Estimates, from a fitted model

# ML-estimated band gap energy [eV]; ML-estimated high-frequency dielectric constant; ML-estimated bulk modulus K [GPa]; ML-estimated Debye temperature [K]; ML-estimated Hill shear modulus [GPa]
Cs₃Sb₁.₇₇Bi₀.₂₃Cl₉ is 2.9 3.63 14 150 7.4
F₀.₀₅H₁.₉₅ is 13.4 1.77 1.2 148 1.24
In2Ga3.6Pr0.4S9 is 2.7 5.5 44 267 21.1
MnBrF is 6.4 3.16 37 235 17.0
AgGa₀.₄₆In₀.₅₄Se₂ is 1.5 7.1 48 182 15.3
BaPO2I [I4/mmm] is 4.3 3.62 31 197 16.5
Eu₂FeSnO₆ is 1.8 5.01 170 417 70
SmS₂Ag is 2.2 7.1 65 242 26.6